{"formula": "P4mm BaTiO3(110) on Pa-3 RuSe2(100)", "xc": "ML-r2SCAN+rVV10 with HSE06 band edges", "valence offset (film less substrate) [eV]": -1.8}
{"formula": "tetragonal KAgO(110) on hexagonal MoTe2(0001)", "xc": "ML-r2SCAN+rVV10 with HSE06 band edges", "valence offset (film less substrate) [eV]": 0.1}
{"formula": "R-3m RbLuSe2(11-20) on P63/mmc MoTe2(0001), fit 2", "xc": "ML-r2SCAN+rVV10 with HSE06 band edges", "valence offset (film less substrate) [eV]": 0.0}
{"formula": "cubic CdS(111)A on tetragonal KrF2(211)", "xc": "ML-r2SCAN+rVV10 with HSE06 band edges", "valence offset (film less substrate) [eV]": 1.9}
{"formula": "antifluorite Na2O(110) on tetragonal SnO(001)", "xc": "ML-r2SCAN+rVV10 with HSE06 band edges", "valence offset (film less substrate) [eV]": -1.3}
{"formula": "cubic BAs(110) on t-ZrO2(100), coincidence cell 2", "xc": "ML-r2SCAN+rVV10 with HSE06 band edges", "valence offset (film less substrate) [eV]": 3.8}
{"formula": "cubic LaN(100) on t-ZrO2(001)", "xc": "ML-r2SCAN+rVV10 with HSE06 band edges", "valence offset (film less substrate) [eV]": 3.4}
{"formula": "trigonal Pr2O3(0001) on cubic Sc2O3(110)", "xc": "ML-r2SCAN+rVV10 with HSE06 band edges", "remark": "4f levels left out", "valence offset (film less substrate) [eV]": 0.4}
{"formula": "α-SrTa2O6(001) on cubic ZnTe(110)", "xc": "ML-r2SCAN+rVV10 with HSE06 band edges", "valence offset (film less substrate) [eV]": -3.3}
{"formula": "L-Mg2NF(001) on tetragonal BaTiO3(110)", "xc": "ML-r2SCAN+rVV10 with HSE06 band edges", "valence offset (film less substrate) [eV]": 2.2}
{"formula": "orthorhombic PdSe2(001) on tetragonal AlInP2(001) [zincblende (100)]", "xc": "ML-r2SCAN+rVV10 with HSE06 band edges", "valence offset (film less substrate) [eV]": 0.1}
{"formula": "cubic NaBr(110) on orthorhombic CsO(011)", "xc": "ML-r2SCAN+rVV10 with HSE06 band edges", "valence offset (film less substrate) [eV]": -4.1}